ML estimates for materials that may not exist (not first-principles results):

C in Ni at 800 K; ML-r²SCAN; intergranular segregation free energy: -0.8 eV
Hg in Ni at 400 K; ML-r²SCAN; intergranular segregation free energy: -0.8 eV